CaAs2O6 (C2/c), (021) slab, from the bulk band edges by ML-hybrid DFT (HSE06) -> ionization energy 9.15 eV